Properties predicted by machine learning for possibly hypothetical materials.

## tetragonal BaMoO4 (I41/a)
ML-HSE06, on the structure from r²SCAN results
electronic contribution to the relative permittivity at the HSE06 level: 3.25

## monoclinic As9Cs5K10Si3 (P21/m)
ML-r²SCAN and r²SCAN+rVV10 results
optical permittivity ε_opt: 5.52

## tetragonal AlLa2N13Si6Y2 (P4bm)
ML-r²SCANh results
optical permittivity ε_opt: 4.89

## orthorhombic BeS (Pnma)
ML-HSE06 hybrid DFT results
optical permittivity ε_opt: 4.86

## triclinic Al5BiMg3Te9 (P1)
ML-r2SCAN meta-GGA results
optical permittivity ε_opt: 6.69

## MgBe2ZnTe4 (R3m)
ML-HSE06 hybrid DFT results
optical permittivity ε_opt: 6.43

## hexagonal F9NbRb2Sn (P63/m)
ML-r2SCAN meta-GGA results
optical permittivity ε_opt: 2.45

## orthorhombic Bi2Ga3O3P3 (Pmm2)
ML-HSE06 hybrid DFT results
optical permittivity ε_opt: 8.3

## Ni2SeS (I-42d)
ML-r²SCAN and r²SCAN+rVV10 results
optical permittivity ε_opt: 13.9

## rhombohedral MnO21Pb8Si6 (R-3c)
ML-r²SCAN+U and HSE06 results
optical permittivity ε_opt: 3.82

## tetragonal CrO6TeY (P-421m)
ML-r2SCAN meta-GGA results
ion-clamped dielectric constant (r²SCAN): 4.34

## tetragonal MnO7Rb2V2 (P42/mnm)
ML-r²SCAN+U and HSE06 results
optical permittivity ε_opt: 2.90